Properties predicted by machine learning for known or invented materials

Al1 Ta2 V1 (space group No. 143), (0001) surface by ML-DFT-r2SCAN → work function 4.20 eV
ZrNb5N3 (space group C2/m), (40-1) surface by ML-DFT-r2SCAN → E_ads(F) from r2SCAN -2.75 eV
Ga1 Nb2 Ta1 (space group No. 131), (112) surface by ML-RPBE → H adsorption energy (RPBE) -0.94 eV
CaBe2Al6O12 (space group Aea2) by ML-DFT-HSE06 → high-frequency dielectric constant ε_∞ 2.80
Cs2 O12 Rh1 U3 (space group No. 166) by ML-DFT-r2SCAN → modulus of rigidity 47.6 GPa
In1 Mn1 Se4 Zr1 (space group No. 74) by ML-DFT-r2SCAN → plasma energy ħω_p 1.79 eV
amorphous Ta-Se-In-S (28 at.% Se, 20 at.% In and 16 at.% S, balance Ta) by ML-DFT-r2SCAN (remark: a learned potential made the glass) → static k value 21.4
As8 La18 P7 Te3 (space group No. 164) by ML-r2SCAN+rVV10 → bulk modulus B 72 GPa
Ag4 Br10 Ca3 (space group No. 2), (101) surface by ML-DFT-r2SCAN → surface energy per unit area 0.16 J m-2
Mo2B/CdZnTe2 (001) by ML-DFT-r2SCAN → specific interface energy γ_i 1.67 J m-2
Ag2 Mg1 Ti1 (space group No. 225), (221) surface by ML-r2SCAN+rVV10 → work function 3.94 eV
CuMnGeS4 (space group Imma) by ML-DFT-r2SCAN → heat of formation -0.56 eV atom⁻¹
Sc2MgO4 (space group Pnma), (110) surface, from the bulk band edges by ML-DFT-r2SCAN → ionisation energy 6.46 eV
amorphous Si26Y8.7La6.6O26.4N32.3 by ML-r2SCAN+rVV10 (remark: a learned potential made the glass) → dens. 4.15 g cm⁻³
Mn2AlGa4Co15 (space group P4/mmm) by ML-r2SCAN, quasi-harmonic to first order → α_V/3 at room temperature (r2SCAN) 11.1 ppm/°C
Ag1 Cl4 Rb1 (space group No. 15) by ML-r2SCAN+rVV10 → hole effective mass m_h* 4.4 m0
Ni1 Sn1 Te1 (space group No. 61), (001) surface by ML-DFT-r2SCAN → surface energy per unit area 0.52 J m-2
Pt12 Sn3 W1 (space group No. 148) by ML-DFT-r2SCAN → bulk modulus B 230 GPa
Bi3Ru/a-Al2O3 interface by ML-DFT-r2SCAN (remark: a learned potential made the glass) → work per unit area to separate the interface without relaxation 0.15 J m-2
junction between KTaxSb1−xO3 (x = 0.5) and KxAg1−xTaO3 (x = 0.5), pseudomorphic on LaGa0.5Sc0.5O3(001) by an ML model of a dielectric-dependent hybrid with spin–orbit coupling (remark: this method failed a lab check) → E_v(first layer) - E_v(second layer) -0.68 eV
ZrPt3/ZnTe (110) by ML-DFT-r2SCAN → specific interface energy γ_i 1.10 J m-2
Co1 Ru3 Sc1 Ta1 (space group No. 198) by ML-r2SCAN, quasi-harmonic to first order → α_V/3 at room temperature (r2SCAN) 7.2 ppm/°C
Sr3CoNb2O9 (space group P-3m1) by ML-r2SCAN+U → predicted band gap 2.29 eV
B2 Gd2 O2 V1 Zn1 (space group No. 115) by ML-DFT-r2SCAN → predicted band gap 0.00 eV